Estimated by a model fitted to DFT

Compound & Method & Ideal work of separation [J m-2] \\
\hline
Pm-3m RuAl (110) with a P6_3/mmc Ho (10-11) overlayer & ML-r²SCAN+rVV10 & 3.54 \\
P-3m1 Co2AlSi2 (11-20) with an I4_1md NbAs (001) overlayer & ML-r²SCAN+rVV10 & 4.22 \\